Machine-learning estimates, not calculations

[estimated r2SCAN+rVV10] RuB2(001) [Pmmn]/Co(10-10) [P63/mmc] stack: work of separation = 3.07 J/m²
[estimated r2SCAN+rVV10] Cs2ZrCl6(100) [Fm-3m]/P2O5(100) [Pnma] stack: work of separation = 0.17 J/m²